Surrogate-model predictions

| Crystal | Functional | Remark | Work of separation [J/m²] |
|---|---|---|---|
| Ta2Te3(20-1)/ZrTe2(0001) junction | ML-r2SCAN+rVV10 | - | 0.27 |
| Ba3SnO(110)/NdRhO3(100) junction | ML-r2SCAN+rVV10 | this method failed a lab check: work of separation | 1.99 |
| NbIr(110)/Pt(111) junction | ML-r2SCAN+rVV10 | - | 5.36 |
| Ta2Te3(20-1)/Mn5Ge3(10-10) junction | ML-r2SCAN+rVV10 | - | 0.7 |
| I4/mcm Ba3SiO5(112) on Fm-3m BaF2(110) | ML-r2SCAN+rVV10 | - | 0.77 |
| P63/mcm Nb5N6(10-12) on I4/mcm Fe2B(101) | ML-r2SCAN+rVV10 | - | 3.3 |
| Ni3Sn4(20-1)/Ti(10-10) junction | ML-r2SCAN+rVV10 | - | 3.52 |
| LiGa(110)/LaS(100) junction | ML-r2SCAN+rVV10 | - | 1.15 |
| PtTe(0001)/tetragonal BaTiO3(100) junction | ML-r2SCAN+rVV10 | this method failed a lab check: work of separation | 0.55 |
| Pm-3m MgAu(110) on R-3m MgCN2(01-12) | ML-r2SCAN+rVV10 | this method failed a lab check: work of separation | 0.54 |
| Mn2Au(103)/CaCd2P2(10-11) junction | ML-r2SCAN+rVV10 | this method failed a lab check: work of separation | 1.38 |
| Cu2CdSnTe4(101)/AlNbO4(20-1) junction | ML-r2SCAN+rVV10 | - | 0.39 |
| P4/mmm TaRu(101) on Pm-3m YAg(111) | ML-r2SCAN+rVV10 | - | 3.03 |
| Mo3Te4(10-11)/Cu3Al(001) junction | ML-r2SCAN+rVV10 | - | 1.18 |
| Cu3Au(111)/Ag3Sn(100) junction | ML-r2SCAN+rVV10 | - | 2.15 |
| NbTe4(111)/Ta(100) junction | ML-r2SCAN+rVV10 | - | 3.1 |